KBe$_4$InGa$_4$Se$_6$S$_6$ (P1)
functional: ML-DD-r²SCANH with spin-orbit coupling
estimated VBM–CBM gap: 3.8 eV

VAu$_2$/β-Ga$_2$O$_3$ (100) metal-semiconductor junction
functional: ML-r²SCAN with HSE06 band edges
remark: this method failed a lab check
φ$_{Bn}$: 0.6 eV

RhPb/CdTe (001) metal-semiconductor junction
functional: ML-r²SCAN with HSE06 band edges
remark: this method failed a lab check
φ$_{Bn}$: 0.4 eV

Rb$_2$Ir$_2$Pt$_2$GeSiAs$_2$ (C2)
functional: ML-DFT-PBEsol
elastic shear modulus: 31 GPa